Machine-learning estimates, not calculations

When interstitial calcium diffusion in SiC in P63mc (4H, charge +2) is calculated with estimated r2SCAN, the energy barrier for diffusion (excluding formation) is 2.26 eV.